crystal & method & unrelaxed work of separation [J/m²] \\
\hline
MoSSe monolayer (Se side down) in contact with IrTe$_{2}$ & ML-r2SCAN+rVV10 & 0.32 \\
SnSe monolayer in contact with V(110) & ML-r2SCAN+rVV10 & 4.39 \\
HfS$_{2}$ monolayer in contact with Mg(10$\bar{1}$0) & ML-r2SCAN+rVV10 & 0.83 \\
MoSSe monolayer (S side down) in contact with VSe$_{2}$ & ML-r2SCAN+rVV10 & 0.31 \\
MoTe$_{2}$ monolayer in contact with VN(100) & ML-r2SCAN+rVV10 & 0.61 \\
MoTe$_{2}$ monolayer in contact with 1T-TaSe$_{2}$ & ML-r2SCAN+rVV10 & 0.33 \\
GaS monolayer in contact with TiN(100) & ML-r2SCAN+rVV10 & 0.70 \\
PtSe$_{2}$ monolayer in contact with In(101) & ML-r2SCAN+rVV10 & 0.56 \\
GaSe monolayer in contact with Bi(0001) & ML-r2SCAN+rVV10 & 0.23 \\
monolayer MoSSe (S side down) on Sc(0001) & ML-r2SCAN+rVV10 & 3.03 \\
BiOI monolayer in contact with In(101) & ML-r2SCAN+rVV10 & 0.32 \\
PdSe$_{2}$ monolayer in contact with graphite & ML-r2SCAN+rVV10 & 0.33 \\